cobalt-aluminum-silicon metallic glass (63 at.% Co, 22 at.% Al and 15 at.% Si) | ML-DFT (r2SCAN) (remark: a learned potential made the glass) | density 6.8 g/cm³
Pm-3m TiIr3(100) on P63/mmc AuSn(10-11) | ML-r2SCAN+rVV10 (remark: this method failed a lab check) | work of separation 3.5 J/m²
TiNbIn (space group P-62m) | ML-r2SCAN+rVV10 | bulk modulus 133 GPa
orthorhombic Cu2GeTe3 (121)/tetragonal TaO2 (100) interface | ML-r2SCAN+rVV10 (remark: this method failed a lab check) | work of separation 0.7 J/m²
cubic VN (100)/tetragonal Ba2ZnN2 (001) interface | ML-r2SCAN+rVV10 (remark: this method failed a lab check) | work of separation 0.9 J/m²
Si0.65625Ge0.34375/Ge0.96875Sn0.03125 on Si(110) | ML-HSE06 + spin-orbit coupling (remark: this method failed a lab check) | hole barrier from the first layer into the second -0.8 eV
amorphous arsenic-antimony-selenium-sulfur (15 at.% As, 21 at.% Sb, 43 at.% Se and 21 at.% S) | ML-r2SCAN with HSE06's shift (remark: a learned potential made the glass; this method failed a lab check) | predicted Tauc gap 1.5 eV
Ra3CaTa2O9 (space group P-3m1) | ML-DFT (r2SCAN) | bulk modulus 131 GPa
CaMnAl2O6 (space group P2_1, #4), (010) surface plane | ML-r2SCAN+U+rVV10 | surface energy 1.8 J/m²
MnS (manganese(II) sulfide) (space group P6_3mc, #186), V_S^0 defect, S-rich | ML-DFT (r2SCAN) | formation energy 4.4 eV
Ca6GaBi (space group P3) | ML-DFT (r2SCAN) | predicted band gap 0.0 eV
Tb3Au3As4 (space group I-43d, #220) | ML-r2SCAN, quasi-harmonic to first order | mean linear thermal expansion at 300 K by r2SCAN 15 10⁻⁶/K